| Crystal | Space group | System | Functional | Surface energy [J/m²] |
|---|---|---|---|---|
| HfW₃As₄(404̄1) slab | P6̄m2 | - | ML-r²SCAN | 1.52 |
| SrTaSe₃(1 1 0) slab | Pm3̄m | - | ML-r2SCAN+rVV10 | 0.41 |
| NaAc₃CdO₆(101̄4) slab | R3̄c | - | ML-r²SCAN | 0.91 |
| La3Pm3TlSnN2 | R-3m | (0001) surface | ML-r2SCAN+rVV10 | 1.24 |
| Ag2CdGeMo4 | I-4 | (110) surface | ML-r²SCAN | 1.41 |
| LaZnSnAs(0 0 1) slab | I4/mmm | - | ML-r2SCAN+rVV10 | 0.96 |
| InZr₂SiN₅(303̄1) slab | P6₃/mmc | - | ML-r²SCAN | 1.44 |
| LiBa₃Hf₅Ta₃O₂₁(1 0 0) slab | Cmc2₁ | - | ML-r²SCAN | 1.18 |
| Ca₂Pd₃Al₉(1 1 2) slab | Cmcm | - | ML-r²SCAN | 1.36 |
| Na₂Zn₂Al(1 1 2) slab | Immm | - | ML-r²SCAN | 0.53 |
| Ti6NSe2 | C2/m | (10-2) surface | ML-r²SCAN | 1.50 |
| Al₃Ga₄N₈(101̄0) slab | P6₃/mmc | - | ML-r²SCAN | 1.50 |
| Sc12Bi8SeS3 | Cmmm | (061) surface | ML-r²SCAN | 0.47 |
| TiGa2Sn2 | P2 | (011) surface | ML-r²SCAN | 0.82 |
| ordered Cs₀.₅K₁.₅ZnH₄(3 1 2) slab | I4/mmm | - | ML-r²SCAN | 0.25 |
| Ge₄Te₂P₂Ir₃Pt₈(0 0 1) slab | Pnma | - | ML-r2SCAN+rVV10 | 0.64 |
| Hf3TaMg4 | P4/mmm | (001) surface | ML-r²SCAN | 1.02 |
| hexagonal HoGaO₃(112̄0) slab | P6₃cm | - | ML-r²SCAN | 1.02 |
| ordered Hg₀.₇₅Cd₀.₂₅S(1 1 4) slab | I4̄2m | - | ML-r2SCAN+rVV10 | 0.42 |
| YO₂Si₂(101̄3) slab | P3̄m1 | - | ML-r²SCAN | 0.89 |
| KGd(CO3)2 | Pmc21 | (010) surface | ML-r²SCAN | 0.54 |
| SrMn₂Ge₃Te₆(011̄4) slab | P3̄m1 | - | ML-r2SCAN+rVV10 | 0.41 |
| Ce₃Zn₃Cu₄Sn₄S₁₆(1 3 0) slab | Cmmm | - | ML-r²SCAN | 0.45 |
| MgInGaO₄(011̄8) slab | R3m | - | ML-r²SCAN | 1.32 |
| Sr₅Ge₂Sb₂(1 3 1) slab | Cmce | - | ML-r²SCAN | 0.61 |
| La3Fe7B2 | R-3m | (01-18) surface | ML-r²SCAN | 1.43 |
| MnZr₂O₅(1 1 0) slab | Cmcm | - | ML-r²SCAN | 0.90 |
| K₂CdS₂O₈·2H₂O(0 1 1̄) slab | P1̄ | - | ML-r²SCAN | 0.28 |
| La₃Au₄S₄(1 1 2) slab | Immm | - | ML-r²SCAN | 0.54 |
| Sc₂GeF(0 1 1) slab | P222₁ | - | ML-r²SCAN | 1.00 |
| Zr₂MoC₃(101̄2) slab | P3̄m1 | - | ML-r²SCAN | 1.48 |
| ordered Mg₁.₅Hg₄.₅MoSe₈(0 1 0) slab | Cc | - | ML-r²SCAN | 0.19 |